amorphous La66Si30Ti4 oxide | ML-HSE06 (remark: a learned potential made the glass) | predicted gap with tail states: 5.24 eV
amorphous germanium-selenium-sulfur (46 at.% Ge, 8 at.% Se and 46 at.% S) | ML-HSE06 (remark: a learned potential made the glass) | predicted gap without tail states: 2.22 eV